Estimates from a network trained on simulations for real and hypothetical materials (not simulated directly):

Calculations on Y4Ru2PdCu (R-3m) with ML-r2SCAN yield a lowest plasmon energy of 11.5 eV.
With ML-r2SCAN, we obtain for TiVSi4 (C2/m) a lowest plasmon energy of 20.1 eV.
Calculations on V5As3 (P63/mcm) with ML-r2SCAN yield a lowest plasmon energy of 21.2 eV.
With ML-r2SCAN, we obtain for Zn₂CrS₃ (Imm2) a lowest plasmon energy of 2.1 eV.
With ML-r2SCAN, we obtain for Cu₄Ag₂Pd₃Au₃ (P1) a lowest plasmon energy of 17.0 eV.
Calculations on RhIrCu₂B₂ (Cc) with ML-r2SCAN yield a lowest plasmon energy of 20.2 eV.
With ML-r2SCAN, we obtain for Sr₂Au₄In₅ (Immm) a lowest plasmon energy of 10.7 eV.
With ML-r2SCAN, we obtain for Zr4ZnGeCo2 (P-6m2) a lowest plasmon energy of 16.1 eV.
Calculations on ordered HfNiAuIn₀.₅Al₀.₅ (P4̄m2) with ML-r2SCAN yield a lowest plasmon energy of 14.1 eV.
Calculations on Ba2PdIn3 (Cm) with ML-r2SCAN yield a lowest plasmon energy of 9.8 eV.
With ML-r2SCAN, we obtain for CaAl₄ (I4/mmm) a lowest plasmon energy of 13.4 eV.
Calculations on Zr₅Rh₂In₄ (Pbam) with ML-r2SCAN yield a lowest plasmon energy of 14.1 eV.
With ML-r2SCAN, we obtain for Ag₂PdPt₄Au₃ (P4̄m2) a lowest plasmon energy of 23.7 eV.
With ML-r2SCAN+U, we obtain for Sc4Nb2C3O3 (P-3m1) a lowest plasmon energy of 12.0 eV.
With ML-r2SCAN, we obtain for SrRhZnGa (R3m) a lowest plasmon energy of 11.0 eV.
Calculations on La₂CoCdSb (P4/mmm) with ML-r2SCAN+rVV10 yield a lowest plasmon energy of 12.1 eV.
With ML-r2SCAN, we obtain for Sc3Ga3Sn2Au4 (I4/m) a lowest plasmon energy of 13.2 eV.
Calculations on Ca₄AgRh₂ (R3̄m) with ML-r2SCAN yield a lowest plasmon energy of 9.1 eV.
With ML-r2SCAN, we obtain for Ca₈Zn₂₃Ag₃Pd₃Rh₂ (Cmmm) a lowest plasmon energy of 11.4 eV.
Calculations on Ca₂La₃As₃Pd₆Ru₇ (P6̄2m) with ML-r2SCAN yield a lowest plasmon energy of 12.2 eV.
Calculations on Sr₄V₈Ag₆PdRh (R3) with ML-r2SCAN yield a lowest plasmon energy of 10.3 eV.
With ML-r2SCAN, we obtain for Y₂CuGe₆ (Amm2) a lowest plasmon energy of 16.0 eV.
Calculations on Ca₄PdAgAu₂ (R3̄m) with ML-r2SCAN yield a lowest plasmon energy of 10.0 eV.
Calculations on TaV2Ni2Si10 (I4/mmm) with ML-r2SCAN yield a lowest plasmon energy of 20.8 eV.
With ML-r2SCAN, we obtain for Hf₂RhMg (P4/mmm) a lowest plasmon energy of 13.6 eV.
Calculations on BaLaIn₆ (Pmm2) with ML-r2SCAN yield a lowest plasmon energy of 10.9 eV.
With ML-r2SCAN, we obtain for Sc₃Bi₂P (Pmm2) a lowest plasmon energy of 15.9 eV.
With ML-r2SCAN, we obtain for LaPdAl₃ (Pnma) a lowest plasmon energy of 13.8 eV.
Calculations on MgZr₂Rh₅B₂ (P4/mbm) with ML-r2SCAN yield a lowest plasmon energy of 14.2 eV.
With ML-r2SCAN+rVV10, we obtain for Pd2MnTe6 (C2/m) a lowest plasmon energy of 17.7 eV.
With ML-r2SCAN, we obtain for Zr₂CoCu (P2₁/m) a lowest plasmon energy of 15.4 eV.
Calculations on Cr₃Cu₂Te₃Rh₄ (P6̄m2) with ML-r2SCAN yield a lowest plasmon energy of 17.4 eV.